compound, symmetry, theory, formation energy from the elements [eV atom⁻¹]
La₂ZrO₂, "I4/mmm, #139", ML-HSE06, -2.28
Sc₂Nb₄Ga₁₅Ni₃, "I4/mcm, #140", ML-r2SCAN, -0.45
Ca4La4ZnGaCu, R3, ML-r2SCAN, -0.16
Rb₂Ba₂NP, "P6̄m2, #187", ML-r2SCAN, -0.55
Y₁₂NbAl₇B₂₆, "Im3̄m, #229", ML-r2SCAN, -0.60
SiB₃O₆, "R3̄, #148", ML-r2SCAN, -2.54
ZnRe3N6, P63/mcm, ML-r2SCAN, -0.04
MgGaAlF₆, "P312, #149", ML-r2SCAN, -3.31